Nb(110) bonded to YF3(111) | ML-r²SCAN+rVV10 (remark: this method failed a lab check) | ideal work of separation: 0.96 J/m^2
Ta2Se on top of Ge(110) | ML-r²SCAN with HSE06 band edges (remark: this method failed a lab check) | n-type barrier height: 0.52 eV
Sn2In3Re8Ta3 (No. 166), (0001)-oriented surface | ML-r²SCAN+rVV10 | specific surface energy: 0.91 J/m^2
BiInNi6Ba2 (No. 12) | ML-r2SCAN | enthalpy of formation: -0.14 eV atom⁻¹